Estimated by a model fitted to DFT

| crystal | symmetry | system | method | migration barrier [eV] |
|---|---|---|---|---|
| monoclinic ZrO₂ | P2₁/c | interstitial carbon diffusion, doubly positive | ML-predicted r2SCAN | 1.35 |
| AlN | P63mc | Sr migration by the interstitial mechanism, wurtzite, charge +2 | estimated r2SCAN | 0.95 |
| YF3 | Pnma | As migration by the interstitial mechanism, orthorhombic, charge +3 | surrogate HSE06 | 1.7 |
| α-quartz GeO₂ | P3₁21 | interstitial yttrium diffusion, triply positive | estimated r2SCAN | 0.52 |
| zinc-blende CdTe | F4̄3m | interstitial antimony diffusion, singly positive | ML-r2SCAN | 0.67 |
| garnet Al₅Y₃O₁₂ | Ia3̄d | interstitial vanadium diffusion, doubly positive | surrogate r2SCAN | 1.22 |
| La2O3 | P-3m1 | As migration by the vacancy mechanism, hexagonal, on O's site, paired with a vacancy of O, charge -1 | ML-r2SCAN | 2.71 |
| zinc-blende ZnSe | F4̄3m | zinc-vacancy-assisted migration of zinc-site germanium, doubly negative | surrogate r2SCAN | 1.62 |
| rock-salt MgO | Fm3̄m | interstitial chlorine diffusion, singly negative | estimated HSE06 | 1.41 |
| Si2N2O | Cmc21 | P migration by the interstitial mechanism, orthorhombic, charge 0 | ML-estimated r2SCAN | 0.87 |
| diamond-cubic Si | Fd3̄m | silicon-vacancy-assisted migration of silicon-site magnesium, net charge -4 | ML-predicted r2SCAN | 1.93 |
| rock-salt TiC | Fm3̄m | carbon-vacancy-assisted migration of carbon-site indium | ML-r2SCAN | 5.55 |
| rhombohedral TaLiO₃ | R3c | interstitial argon diffusion, net charge 0 | ML-predicted r2SCAN | 0.94 |
| zinc-blende GaSb | F4̄3m | gallium-vacancy-assisted migration of gallium-site tungsten, singly positive | ML-predicted r2SCAN | 1.9 |
| bulk 2H-WS₂ | P6₃/mmc | interstitial antimony diffusion, triply positive | estimated r2SCAN | 1.47 |
| bixbyite Sc₂O₃ | Ia3̄ | interstitial zirconium diffusion, net charge +4 | surrogate r2SCAN | 2.37 |